A fitted model's guesses for possibly hypothetical materials (not first-principles results).

Crystal; Space group; Case; Functional; Remark; Result
Ni-B-Hf glass (9 at.% B and 9 at.% Hf, balance Ni); -; -; ML-r²SCAN; a learned potential made the glass; energy of formation -0.1 eV/atom
BrFGe; Pnma, no. 62; -; ML-r²SCAN+rVV10; -; modulus of rigidity 10 GPa
MnO2(100) with a Zr3Te(100) overlayer; -; -; ML-r²SCAN+rVV10 with HSE06 band edges; this method failed a lab check; φBn 0.1 eV
Co(0001)/Ti-ended Ti3AlC2(0001) stack; -; -; ML-r²SCAN+rVV10; this method failed a lab check; separation work 4.9 J/m^2
Nb2B3N; Cmcm; (010) surface; ML-RPBE; -; *CO adsorption energy ΔE from RPBE -0.9 eV
N13Ti15 (100) surface; P21/c, no. 14; -; ML-r²SCAN; -; electron work function 2.9 eV
Mg8Sc4CuNi2Rh4; C2/m; (131) surface; ML-r²SCAN; -; surface formation energy 1.3 J/m^2
Tl(0001)/LaScO3(001) stack; -; -; ML-r²SCAN+rVV10 with HSE06 band edges; -; φBn 2.4 eV
Sb(01-12)/1L-h-BN; -; -; ML-r²SCAN+rVV10; -; rigid work of separation 0.3 J/m^2
Ru3Ti (10-10) surface; P63/mmc, no. 194; -; ML-r²SCAN; -; r2SCAN-calculated adsorption energy E_ads for NH3 -1.1 eV
Td-MoTe2/1L-PdS2; -; -; ML-r²SCAN+rVV10 with HSE06 band edges; this method failed a lab check; φBn 0.8 eV
Al2O5W; P4/mmm, no. 123; -; ML-r²SCAN; without LO-TO splitting; highest Γ-point phonon frequency 829 cm^-1
AgBaFSe; P4/nmm, no. 129; Ag_Ba defect; ML-HSE06; further charges may be stable; acceptor ionization energy (0/-) 0.0 eV
monolayer Sb2Te3 on Ti(10-11); -; -; ML-r²SCAN+rVV10; -; rigid work of separation 4.4 J/m^2
amorphous Si57La33Co10 oxide; -; -; ML-r²SCAN with HSE06's shift; "a learned potential made the glass; this method failed a lab check"; estimated Tauc gap 5.3 eV
CdN2Ti; Pnma, no. 62; V_N^{0} defect, nitrogen chemical potential at its upper limit; ML-r²SCAN; -; formation energy 1.4 eV